Machine-learning estimates, not calculations

Formula & System & Method & Remark & 0/-1 charge-state transition energy above the VBM [eV] \\
\hline
monoclinic HfO2 & 1NN complex of N occupying one O site with the O monovacancy & surrogate HSE06 & shallow levels aren't counted & 4.38 \\